Rough figures, taken from calculations and perturbed at random

At the approximate HSE06 hybrid DFT level, the Ga<sub>Sn</sub>–Na<sub>Sn</sub> complex in α-tin(II) oxide shows a charge-state transition level (0/−2) under the CBM of 0.1 eV.
According to approximate HSE06 hybrid DFT, Ge<sub>i</sub> migration in hexagonal boron nitride (P6<sub>3</sub>/mmc) (charge state +2) has a ΔE<sub>m</sub> for migration in the (0 0 1) plane of 0.36 eV.
At the approximate HSE06 hybrid DFT level, the Al<sub>Si</sub>–S<sub>O</sub> complex in quartz (silicon(IV) oxide) (P3<sub>2</sub>21) (remark: Al_Si–S_O(+3) may not be converged; S_O(+2) may not be converged; the host may rearrange around S_O(+2)) shows a binding energy of the complex for Al<sub>Si</sub><sup>+1</sup> + S<sub>O</sub><sup>+2</sup> -> (Al<sub>Si</sub>–S<sub>O</sub>)<sup>+3</sup> (energy cost of separating the pair) of 4.2 eV.
According to approximate HSE06 hybrid DFT, the Ga<sub>Si</sub>–Sc<sub>Si</sub> complex in 4H-carborundum has a binding energy of the complex for Ga<sub>Si</sub><sup>0</sup> + Sc<sub>Si</sub><sup>0</sup> -> (Ga<sub>Si</sub>–Sc<sub>Si</sub>)<sup>0</sup> (energy cost of separating the pair) of 0.83 eV.
At the approximate r2SCAN meta-GGA level, V<sub>Co</sub>-mediated Si<sub>Co</sub> diffusion in hcp cobalt metal (P6<sub>3</sub>/mmc) shows a ΔE<sub>m</sub> for migration in the (0 0 1) plane of 0.4 eV.
At the approximate HSE06 hybrid DFT level, Ti on Hf's site next to a vacancy of Hf in HfO2 (Pca21) (remark: Ti_Hf–v_Hf(-4) may not be converged; Ti_Hf–v_Hf(-5) may not be converged; Ti_Hf–v_Hf can rearrange into a lower defect) shows a charge-state transition level (−4/−5) referenced to the VBM of 4.45 eV.
At the approximate HSE06 hybrid DFT level, the F<sub>O</sub>–Hf<sub>In</sub> complex in c-indium sesquioxide shows a binding energy of the complex for Fermi level at the host's own trapped hole's level (energy cost of separating the pair) of -0.02 eV.
According to approximate HSE06 hybrid DFT, O on S's site next to a vacancy of W in 2H-WS2 (P63/mmc) has a binding energy of the complex for neutral defects (energy cost of separating the pair) of 0.13 eV.